Machine-learning estimates for real and hypothetical materials (not calculations)

| compound | space group | system | theory | result |
|---|---|---|---|---|
| Ba2Sm(CO3)2F3 | #60 | at 300 K | ML-r2SCAN | isochoric heat capacity 2.1 MJ/(m³ K) |
| ZnGaCl4 | Pna21 | - | ML-r2SCAN | hole density of states mass 8 m_e |
| Ba3Ni6Sc2 | #227 | - | ML-r2SCAN | largest atomic moment 0.16 μB |
| RbNbOBr4 | #5 | - | ML-r2SCAN+rVV10 | isochoric specific heat at 298 K 0.31 J/(g K) |
| CsRh(SeO4)2 | R3 | - | ML-r2SCAN shifted to the HSE06 gap | onset of direct absorption at 10 per μm 4.1 eV |
| SrHfV2O8 | #164 | - | ML-r2SCAN shifted to the HSE06 gap | refractive index at 589 nm (across c) 2.0 |
| Bi3ScTe6 | R-3m | - | ML-r2SCAN+rVV10 | vibrational free energy (1000 K) -550 meV/atom |
| AgMgPO4 | #82 | - | ML-r2SCAN | hole mass (along c) 10 m_e |
| NiPdPtAu | #99 | - | ML-r2SCAN | interband ε2 (0.5 eV) 83 |
| TmIn2Sn | P4/mmm | - | ML-r2SCAN | reflectance (650 nm) 71 % |
| Hf7ZrCu2Ir | #12 | - | ML-r2SCAN | reflectance (650 nm) 57 % |
| Ru3Se4 | #227 | - | ML-r2SCAN | reflectance (dip in reflectance) 41 % |
| Y3Ir3CuSn2 | #189 | - | ML-r2SCAN | elastic constant (C11) 187 GPa |
| LiGaF4 | I41/a | - | ML-r2SCAN shifted to the HSE06 gap | refractive index at 589 nm (along c) 1.4 |
| Mg3MoO6(01-12) slab | #148 | - | ML-r2SCAN | estimated gap at face 2.5 eV |
| Ca3Mg6Al4Ga2Ge6 | R-3m | - | ML-r2SCAN | lowest plasma frequency 1.0 eV |
| LaMnNi10Ge2 | C2/m | - | ML-r2SCAN | colour CIELAB (L*) 82 |
| Hf2Ni4CuAu | P-3m1 | - | ML-r2SCAN | reflectance (650 nm) 55 % |
| TcGa6Sn2 | C2/m | - | ML-r2SCAN | mean interband ε2 from 800 to 2500 nm 39 |
| ZrV4W | #12 | - | ML-r2SCAN | largest spin moment within a sphere 1.1 μB |
| BaMoO4 | P21/c | - | ML-r2SCAN+U | lead of parallel spins over the best other order -1 meV per magnetic atom |
| ordered Al0.4375In0.5Ga0.0625Sb | #122 | - | ML-r2SCAN+rVV10 and r2SCAN | largest shear thickness coupling k2 0 % |
| VWMo14 | #65 | - | ML-r2SCAN | reflectance (550 nm) 59 % |
| Ti2Al9Zn | #123 | - | ML-r2SCAN | density 3.6 g/cm³ |